Values estimated by a neural network

When Ti5MnC5 (space group C2/m) is calculated with ML-r²SCAN, the absorptive part of the interband relative permittivity at 1.5 eV is 22.2. We ran ML-r2SCAN+rVV10 on ordered C4I2Cl3 (space group C2/c) and found that its estimated V(∂Eg^dir/∂V) is 0.50 eV.